Formula	Symmetry	System	Functional	Remark	Result
monolayer ZrS$_{2}$ on an Au (100) electrode	-	-	ML-r2SCAN+rVV10 with HSE06 band edges	this method failed a lab check	Φ$_{Bn}$ 0.36 eV
amorphous La$_{26.1}$Si$_{8.1}$Y$_{4.2}$O$_{61.6}$	-	-	an ML model of a learned potential	-	density ρ 5.45 g/cc
amorphous Si40Y31Mg29 oxide	-	-	ML-r2SCAN	a learned potential made the glass	estimated gap with tail states 4.46 eV
CaGeSiO$_{5}$	C2/c	-	ML-HSE06	-	ε$_{∞}$ 3.16
monolayer BiOCl on a Tl (10$\bar{1}$0) electrode	-	-	ML-r2SCAN+rVV10	-	unrelaxed work of separation W$_{sep}$ 0.30 J/m^2
monolayer h-BN on Fe(110)	-	-	ML-r2SCAN+rVV10	-	unrelaxed work of separation W$_{sep}$ 1.15 J/m^2
Ba3Sr10Ti3O17	Pm-3m	neutral O vacancy, O-rich	ML-r2SCAN	-	formation energy E$_{f}$ 6.60 eV
film of BiVO$_{4}$ (010) [C2/c] on Ba$_{3}$P$_{14}$ (010) [P2$_{1}$/c], fit 3	-	-	ML-r2SCAN+rVV10	this method failed a lab check	interfacial work of separation 0.62 J/m^2
RhBa$_{6}$O$_{2}$	I4mm	-	ML-r2SCAN	without LO-TO splitting	ω$_{max}$(Γ) 270 1/cm
Sn$_{3}$Ti$_{2}$O$_{10}$	P4$_{2}$/mnm	-	ML-r2SCAN	without LO-TO splitting	ω$_{max}$(Γ) 808 1/cm
amorphous Ni77Al19B4 oxide	-	-	ML-r2SCAN+rVV10	a learned potential made the glass	density ρ 4.90 g/cc
Ti$_{3}$FeO$_{8}$	Immm	-	ML-r2SCAN+U	without LO-TO splitting	ω$_{max}$(Γ) 799 1/cm
Y2NiF8	C2/m	-	ML-r2SCAN+U	-	modulus of rigidity 37.7 GPa
rutile-type TiO$_{2}$ (110) with a La (001) overlayer	-	-	ML-r2SCAN+rVV10 with HSE06 band edges	-	Φ$_{Bn}$ 0.27 eV
MgHg2Te3	Cc	-	ML-r2SCAN and r2SCAN+rVV10	-	total (electronic + ionic) dielectric constant 15.5
BaTe$_{3}$	P$\bar{4}$2$_{1}$m	N$_{\mathrm{Te}}$	ML-DD-RSH-CAM	further charges may be stable	(−1/0) thermodynamic transition level above the valence band edge 0.70 eV
AsIO5	Cc	Cr on As's site	an ML model of the study of a defect (r2SCAN, against HSE06's band edges)	further charges may be stable	ΔE$_{f}$ of the defect at midgap under optimal growth conditions for its formation 0.58 eV
MgZn3S4	I4/mmm	Cl on S's site	ML-r2SCAN+rVV10 with HSE06 band edges	further charges may be stable	(−1/0) thermodynamic transition level above the valence band edge 2.12 eV
Ag$_{4}$FeCa	Pmma	-	ML-r2SCAN	-	heat of formation 0.01 eV per atom
RhBi/H-terminated diamond (001) interface	-	-	ML-r2SCAN with HSE06 band edges	this method failed a lab check	Φ$_{Bn}$ 4.91 eV
Cs$_{2}$GeI$_{6}$O$_{18}$	R$\bar{3}$	-	ML-r2SCAN	-	modulus of rigidity 21.5 GPa
Zr$_{4}$BaSe$_{8}$	R$\bar{3}$m	-	ML-r2SCAN+rVV10	-	K$_{0}$ 36.2 GPa
GaZn$_{2}$AgBa	Imm2	-	ML-r2SCAN	-	electron-phonon resistivity at 300 K 36.6 uOhm cm
Pd$_{20}$In$_{16}$ZnHf$_{3}$	R3m	-	ML-PBEsol	-	electron-phonon resistivity at 300 K 26.3 uOhm cm